These calculated values have been blurred a little, so none is exact.

Note that the approximate dielectric-dependent hybrid+SOC hole barrier from the first layer into the second for the KTa<sub>0.5</sub>Nb<sub>0.5</sub>O<sub>3</sub>/strontium stannate heterojunction, strained to SrSnO<sub>3</sub> (001) is about 0.8 eV.
The approximate dielectric-dependent hybrid+SOC result for the hole barrier from the first layer into the second of the lead metastannate/BaZr<sub>0.5</sub>Ge<sub>0.5</sub>O<sub>3</sub> heterojunction, strained to PbSnO<sub>3</sub> (001) is about 0.72 eV.
For reference, the approximate HSE06+SOC hole barrier from the first layer into the second for In0.125Al0.8125Ga0.0625As0.875Sb0.125/AlAs0.1875Sb0.8125 on InP(001) is -0.5 eV.
The hole barrier from the first layer into the second that approximate HSE06+SOC assigns to Hg0.3125Cd0.6875Se0.375Te0.625/Cd0.3125Mg0.6875Te on CdTe(110) is about 0.44 eV.
Note on the In<sub>0.0625</sub>Al<sub>0.9375</sub>Sb/gallium antimonide heterojunction, strained to In<sub>0.0625</sub>Al<sub>0.9375</sub>Sb (001): hole barrier from the first layer into the second with approximate HSE06+SOC is -0.49 eV.
When BaTiO3/SrZr0.5Hf0.5O3 on BaTiO3(001) is treated with approximate dielectric-dependent hybrid+SOC, the hole barrier from the first layer into the second is about 0.9 eV.
The approximate HSE06+SOC value of the hole barrier from the first layer into the second for the InAs<sub>0.4375</sub>P<sub>0.5625</sub>/In<sub>0.6875</sub>Ga<sub>0.3125</sub>As heterojunction, strained to InP (001) is -0.46 eV.
Evaluating the hole barrier from the first layer into the second for the barium titanate/potassium niobate heterojunction, strained to BaTiO<sub>3</sub> (001) with approximate dielectric-dependent hybrid+SOC gives about 0.03 eV.
What does approximate HSE06+SOC give for the hole barrier from the first layer into the second of the gallium arsenide/Al<sub>0.375</sub>Ga<sub>0.625</sub>As heterojunction, strained to AlAs (001)? about 0.06 eV.
As for GaAs0.8125Sb0.1875/Ge on Ge(110), the hole barrier from the first layer into the second with approximate HSE06+SOC comes out at about -0.15 eV.
The approximate HSE06+SOC data give the hole barrier from the first layer into the second for the In<sub>0.5</sub>Ga<sub>0.5</sub>Sb/indium antimonide heterojunction, strained to In<sub>0.8125</sub>Ga<sub>0.1875</sub>Sb (001) (remark: a layer has next to no gap) as 0.1 eV.
For a system consisting of AlAs0.9375P0.0625/Al0.5Ga0.5As on GaAs(001), the approximate HSE06+SOC hole barrier from the first layer into the second is about -0.30 eV.
The predicted hole barrier from the first layer into the second for the GaAs<sub>0.875</sub>Sb<sub>0.125</sub>/germanium heterojunction, strained to GaAs (110), using approximate HSE06+SOC, is -0.44 eV.
For the AlAs<sub>0.0625</sub>P<sub>0.9375</sub>/aluminum arsenide heterojunction, strained to GaAs (001), we find the approximate HSE06+SOC hole barrier from the first layer into the second to be about -0.2 eV.
